Machine-learning estimates, not calculations

Calculations on V-ended VB₂(0001) covered by Pb(111) with ML-r2SCAN+rVV10 (remark: this method has passed no lab check, and failed one on pairs that react) yield a work of separation of 2.81 J/m².
With ML-r2SCAN+rVV10, we obtain for Fm-3m Ac(100) on Ibam SiSe2(010) (remark: this method failed a lab check: work of separation) a work of separation of 1.22 J/m².
With ML-r2SCAN+rVV10, we obtain for a C2/m TaTe₂(20-1)/Pm-3m SrTl(111) stack a work of separation of 1.15 J/m².
With ML-r2SCAN+rVV10, we obtain for Pnnm Zr2Se(110) on Pbam Pb3O4(100) (remark: this method failed a lab check: work of separation) a work of separation of 4.33 J/m².
With ML-r2SCAN+rVV10, we obtain for a R-3 BaSnF₆(10-10)/P2₁/c La₂SiO₅(100) stack a work of separation of 0.89 J/m².
Calculations on an I4/mcm Nb₅Ge₃(110)/P-3m1 Pr₂O₂S(0001) stack with ML-r2SCAN+rVV10 (remark: this method failed a lab check: work of separation) yield a work of separation of 1.64 J/m².
With ML-r2SCAN+rVV10, we obtain for a Pnma Cr₃C₂(001)/P6₃/mmc Hf(0001) stack a work of separation of 4.74 J/m².
With ML-r2SCAN+rVV10, we obtain for P-31c Ti3O(10-10) on Pnma TiSi(210) a work of separation of 3.22 J/m².
With ML-r2SCAN+rVV10, we obtain for a P-31m PbSb₂O₆(10-12)/Ibam SiS₂(010) stack a work of separation of 0.32 J/m².
With ML-r2SCAN+rVV10, we obtain for a Fddd Ag₂SO₄(001)/Pnma LaInO₃(110) stack a work of separation of 1.04 J/m².
Calculations on a Pm-3m MgAu(111)/P6/mmm YSi₂(11-20) stack with ML-r2SCAN+rVV10 yield a work of separation of 1.74 J/m².
Calculations on a Cmcm NiB(010)/R-3c InF₃(01-12) stack with ML-r2SCAN+rVV10 (remark: this method failed a lab check: work of separation) yield a work of separation of 0.57 J/m².
Calculations on a P6₂22 NbSi₂(10-11)/Immm Rb₂PtS₂(011) stack with ML-r2SCAN+rVV10 (remark: this method failed a lab check: work of separation) yield a work of separation of 0.6 J/m².
With ML-r2SCAN+rVV10, we obtain for Pmmn Cu3Al(001) on Fm-3m CoSi2(111) a work of separation of 2.67 J/m².
With ML-r2SCAN+rVV10, we obtain for a Fm-3m Pt(111)/P6/mmm LaCu₂(10-10) stack a work of separation of 4.12 J/m².
Calculations on an I4/m Nb₅Se₄(110)/P3₁21 BeF₂(10-10) stack with ML-r2SCAN+rVV10 (remark: this method failed a lab check: work of separation) yield a work of separation of 0.61 J/m².